Learned estimates of DFT results for materials that may not exist.

crystal & symmetry & case & functional & formation energy E$_{f}$ [eV] \\
\hline
LaYV$_{2}$O$_{8}$ & C2 & v$_\text{O}^{0}$ defect, O-rich limit & ML-DFT-HSE06 & 4.87 \\